Predictions of a model fitted to DFT (not simulated directly).

[ML-r²SCAN] Ti3Pt5 on InGaP2(001): interface energy = 0.70 J/m²
[ML-r²SCAN] VSi2 on BeTe(110): interface energy = 1.74 J/m²
[ML-r²SCAN] LaIr5 on ZnO(0001): interface energy = -1.93 J/m²
[ML-r²SCAN] Tb on 4H-SiC(000-1): interface energy = 0.80 J/m²